Machine-learning estimates, not calculations

| formula | method | remark | work per unit area to separate the interface into two free surfaces [J/m²] |
|---|---|---|---|
| film of Rh (100) [Fm-3m] on Zr3Ge (100) [P4_2/n] | estimated r2SCAN+rVV10 | - | 5.2 |
| film of SrY2O4 (001) [Pnma] on Ca3SnO (110) [Pm-3m] | estimated r2SCAN+rVV10 | - | 1 |
| I41md NbP(001) on Cmc21 Si2N2O(110) | estimated r2SCAN+rVV10 | this method failed a lab check: work of separation | 2.7 |
| Pa-3 RuS2(100) on Fd-3m CoCr2O4(100) | estimated r2SCAN+rVV10 | - | 1.8 |
| film of ZrGeTe4 (010) [Cmc2_1] on CaSnO3 (001) [Pnma] | estimated r2SCAN+rVV10 | - | 0.3 |
| film of HfSiS (001) [P4/nmm] on Po (100) [Pm-3m] | estimated r2SCAN+rVV10 | - | 0.5 |
| film of Nb3B2 (110) [P4/mbm] on TiC (100) [Fm-3m] | estimated r2SCAN+rVV10 | - | 3.7 |
| film of SrTiO3 (110) [Pm-3m] on AgI (110) [F-43m] | estimated r2SCAN+rVV10 | - | 0.4 |
| film of SiTe2 (01-11) [P-3m1] on CoSn (20-21) [P6/mmm] | estimated r2SCAN+rVV10 | - | 1.4 |
| film of Pt (111) [Fm-3m] on Ti3O (10-11) [P-31c] | estimated r2SCAN+rVV10 | - | 5.9 |
| Pm-3m LaZn(111) on P63/mmc SrIn2P2(0001) | estimated r2SCAN+rVV10 | this method failed a lab check: work of separation | 2.3 |
| film of Ag3Sn (001) [Pmmn] on Rh (110) [Fm-3m] | estimated r2SCAN+rVV10 | - | 3.2 |
| film of Ru2Si (010) [Pnma] on CsS (101) [Immm] | estimated r2SCAN+rVV10 | this method failed a lab check: work of separation | 1.2 |
| film of Hf2S (10-12) [P6_3/mmc] on Li2AgSb (100) [F-43m] | estimated r2SCAN+rVV10 | this method failed a lab check: work of separation | 2.2 |
| film of HoAs (100) [Fm-3m] on MoSi2 (001) [I4/mmm] | estimated r2SCAN+rVV10 | - | 1.6 |
| film of MoTe2 (0001) [P6_3/mmc] on CaZn2As2 (0001) [P-3m1] | estimated r2SCAN+rVV10 | - | 0.4 |
| film of Cu3Au (100) [Pm-3m] on MgAg (100) [Pm-3m] | estimated r2SCAN+rVV10 | - | 2.5 |
| film of HfRu (110) [Pm-3m] on BAs (100) [F-43m] | estimated r2SCAN+rVV10 | this method failed a lab check: work of separation | 3.2 |
| film of Ga2AsP (100) [P-4m2] [zincblende (110)] on RuSi (110) [P2_13] | estimated r2SCAN+rVV10 | - | 2 |
| Im-3m Mo(110) on Fm-3m Cu(100) | estimated r2SCAN+rVV10 | - | 4.3 |
| film of KAgO (110) [I4/mmm] on CaGeN2 (100) [I-42d] | estimated r2SCAN+rVV10 | - | 0.8 |
| film of NbN (10-11) [P-6m2] on Cu3Au (100) [Pm-3m] | estimated r2SCAN+rVV10 | - | 3.3 |
| film of MgSe2 (110) [Pa-3] on RuSi (110) [P2_13] | estimated r2SCAN+rVV10 | - | 2 |
| film of W2C (101) [Pbcn] on Bi4Te3 (10-11) [R-3m] | estimated r2SCAN+rVV10 | this method failed a lab check: work of separation | 2.2 |